1. In0.75Ga0.25As/In0.0625Ga0.9375As on InP(001): ML-HSE06 + spin-orbit coupling (remark: this method failed a lab check) barrier height for holes going from In0.75Ga0.25As to In0.0625Ga0.9375As -0.1 eV
2. K3Sc3ZrSe8 (#166), (01-12)-oriented surface: ML-r²SCAN+rVV10 surface energy per unit area 0.5 J m-2
3. CaWO4 (calcium tungstate) (#13), neutral O vacancy defect (VO), O-rich limit: ML-r²SCAN formation energy 5.4 eV
4. Zr6Tc5Au (P-3m1): ML-r²SCAN predicted VBM–CBM gap 0.0 eV
5. La0.5Bi0.5Al0.75Sc0.25O3/Na0.5Ag0.5SbO3 on Ba0.5Sr0.5Sn0.5Ge0.5O3(001): an ML model of a dielectric-dependent hybrid + spin-orbit coupling (remark: this method failed a lab check) barrier height for holes going from La0.5Bi0.5Al0.75Sc0.25O3 to Na0.5Ag0.5SbO3 -0.2 eV
6. interface of In0.375Al0.125Ga0.5P with CdS, coherently strained to (001)-oriented InP: ML-HSE06 + spin-orbit coupling (remark: this method failed a lab check) barrier height for electrons going from In0.375Al0.125Ga0.5P to CdS -0.6 eV
7. Tl2LiPO4 (#36): ML-r²SCAN ε∞ 4.0
8. CaPt on amorphous SiO2: ML-r²SCAN (remark: a learned potential made the glass) unrelaxed work of separation 1.7 J m-2
9. VSe4 (#15): ML-r²SCAN+rVV10 and HSE06 ε∞ 8.0
10. Mg3Hg9Te8Se4 (Cm): ML-r²SCAN+rVV10 Tr(κL)/3 of the isotopically pure material at 300 K (BTE, r2SCAN functional) 0.3 W/m·K
11. Pb0.45Ti0.42Ga0.13O1.485 glass: ML-r²SCAN+rVV10 (remark: a learned potential made the glass) formation energy E_f -2.4 eV per atom
12. GeTe(110) [Fm-3m] with a BaGeO3(001) [P212121] overlayer: ML-r²SCAN+rVV10 with HSE06 band edges barrier height for holes going from BaGeO3 to GeTe -3.9 eV
13. Ca2OS (#166): ML-r²SCAN+rVV10 electron band mass 0.5 mₑ
14. Zr2Rh6Pd (#225): ML-r²SCAN, quasi-harmonic to first order r2SCAN-calculated average linear thermal expansivity at T = 300 K 9 ppm/°C
15. monolayer ZrS2 in contact with Ti3C2Cl2: ML-r²SCAN+rVV10 with HSE06 band edges (remark: this method failed a lab check) electron barrier height 0.3 eV
16. P0.66In0.18Bi0.16O2.16 glass: ML-r²SCAN+rVV10 (remark: a learned potential made the glass) density (d) 4.2 g/cm^3